Neural-network predictions.

## Si-terminated RuSi(111) (caesium chloride structure) with a CoAl(110) overlayer
ML-r2SCAN+rVV10 results
remark: this method failed a lab check
work of separation (WoS): 3.28 J m-2

## LiF(001) (rock salt structure) with an AgMg(110) overlayer
ML-r2SCAN+rVV10 results
remark: this method failed a lab check
work of separation (WoS): 0.29 J m-2